Surrogate-model predictions

| Compound | Functional | Work of separation [J/m²] |
|---|---|---|
| P6/mmm HfB2(10-11) on Pm-3m LaZn(111) | estimated r²SCAN+rVV10 | 2.95 |